Formula, Space group, Theory, Remark, Result
Cr (110)/Si-terminated La2SiO5 (010) (X1 oxyorthosilicate structure), -, ML-r2SCAN+rVV10 with HSE06 band edges, -, ΦBn 1.8 eV
amorphous Ni79Si14Co7, -, ML-DFT-r2SCAN, a learned potential made the glass, formation energy -0.1 eV atom⁻¹
film of Ti3Pt on AlSb (001), -, ML-DFT-r2SCAN, -, interfacial energy 0.6 J m-2
(110)-oriented ordered YHg0.5Zn0.5 surface, Fm-3m, ML-RPBE, -, energy of hydrogen adsorption with the revised Perdew–Burke–Ernzerhof (RPBE) functional -0.6 eV